Rough figures, taken from calculations and perturbed at random

Compound & Case & Functional & Transition level above valence band (-2/-4) [eV] \\
\hline
polar orthorhombic HfO2 & Mg_Hf-V_O pair & approximate HSE06 & 5.53 \\